# Machine-learning estimates for possibly hypothetical materials (not first-principles results)

With ML-r²SCAN+rVV10 and r²SCAN, we obtain for KNdSe2 in R-3m a m*_pol (electron) of 0.77 m0.